Machine-learning estimates for possibly hypothetical materials (not simulated directly):

ML-r2SCAN+rVV10 with HSE06 band edges run on cubic ZnS (110)/orthorhombic GeS (100) interface finished: VBO (ZnS − GeS) = -1.37 eV
ML-r2SCAN+rVV10 with HSE06 band edges run on Fm-3m Cs2PtCl6(100) on Imm2 SrSi6N8(100) finished: VBO (Cs2PtCl6 − SrSi6N8) = -0.38 eV
ML-r2SCAN+rVV10 with HSE06 band edges run on Ia-3 Lu2O3(100) on I4mm BaSrTi2O6(110) [perovskite (100)] finished: VBO (Lu2O3 − BaSrTi2O6) = -0.10 eV
ML-r2SCAN+rVV10 with HSE06 band edges run on monoclinic PbTi3O7 (001)/trigonal Mg4Nb2O9 (0001) interface finished: VBO (PbTi3O7 − Mg4Nb2O9) = 0.91 eV